A fitted model's guesses (not calculations):

Crystal & Space group & Method & Remark & ω$_{max}$(Γ) [cm⁻¹] \\
\hline
F6 Ge1 Ti1 & P1 & ML-r²SCAN & without LO-TO splitting & 679 \\
Ca2 Cu1 La4 O10 Pt1 & Cmmm & ML-r²SCAN & without LO-TO splitting & 654 \\